Surrogate-model predictions

V(Si)-mediated Cl(Si) diffusion in 4H-silicon carbide (net charge 0) was studied in ML-r2SCAN, where its migration barrier equals 4.99 eV.